Approximate values: calculated results with some random noise added.

Checked the approximate r2SCAN minimum computed energy of the pair at 4.54 Å relative to the pair at its shortest separation (total charge 0) for a complex of zirconium replacing hafnium and titanium replacing hafnium in monoclinic HfO2 (P21/c) and got -0.1 eV.
[approximate r2SCAN] The minimum computed energy of the pair at 4.6 Å relative to the pair at its shortest separation (total charge -2) for N on O's site next to Sc on Hf's site in monoclinic HfO2 (P21/c) is -0.21 eV.
The short answer is that the approximate r2SCAN minimum computed energy of the pair at 4.21 Å relative to the pair at its shortest separation (total charge 0) for Ga on Mg's site next to Li on Mg's site in MgO (Fm-3m) is 0.26 eV.
Density functional theory with approximate r2SCAN puts the minimum computed energy of the pair at 3.58 Å relative to the pair at its shortest separation (total charge -2) for Al on Si's site next to C on N's site in β-Si3N4 (P63/m) at about -1.08 eV.
If you need the minimum computed energy of the pair at 4.27 Å relative to the pair at its shortest separation (total charge +2) for a complex of niobium replacing titanium and fluorine replacing oxygen in anatase TiO2 (I41/amd), approximate r2SCAN gives -0.02 eV.
The approximate r2SCAN data give the minimum computed energy of the pair at 3.53 Å relative to the pair at its shortest separation (total charge 0) for Ca on Ga's site next to F on O's site in β-Ga2O3 (C2/m) as about 0.2 eV.
Approximate r2SCAN minimum computed energy of the pair at 4.36 Å relative to the pair at its shortest separation (total charge +1) for a complex of a silicon antisite on the carbon site and nitrogen replacing carbon in 4H-SiC: -0.23 eV.
System: a complex of nitrogen replacing oxygen and aluminum replacing gallium in InGaZnO4 (P2/m, atomically ordered alloy); functional: approximate r2SCAN; minimum computed energy of the pair at 3.92 Å relative to the pair at its shortest separation (total charge -1): -0.2 eV.
The value we adopt for the approximate r2SCAN minimum computed energy of the pair at 4.56 Å relative to the pair at its shortest separation (total charge +3) of a complex of an oxygen vacancy and fluorine replacing oxygen in ZnO is -0.12 eV.
This section concerns a complex of indium replacing zinc and gallium replacing zinc in ZnO, whose minimum computed energy of the pair at 4.56 Å relative to the pair at its shortest separation (total charge +2) in approximate r2SCAN is -0.1 eV.
For a complex of carbon replacing nitrogen and arsenic replacing nitrogen in GaN, the approximate r2SCAN minimum computed energy of the pair at 4.5 Å relative to the pair at its shortest separation (total charge -1) is 0.3 eV.
If you need the minimum computed energy of the pair at 4.35 Å relative to the pair at its shortest separation (total charge -2) for a complex of yttrium replacing hafnium and nitrogen replacing oxygen in HfSiO4 (I41/amd), approximate r2SCAN gives about -0.48 eV.
